Compound  Space group  Functional  Bulk modulus [GPa]
Ca8Pd8BiN7  Fm-3m  ML-DFT-r2SCAN  104
CsRuO4(O2)Cl  P1, #1  ML-DFT-r2SCAN  15